Estimates for ideal, clean interfaces

With ML-r2SCAN+rVV10, we obtain for Fm-3m Rh(111) on Im-3m K(110) a W_sep of 1.25 J/m^2.
With ML-r2SCAN+rVV10, we obtain for Co2FeSi(111) on an Ag2SO4(111) substrate (remark: this method failed a lab check: work of separation) a W_sep of 1.64 J/m^2.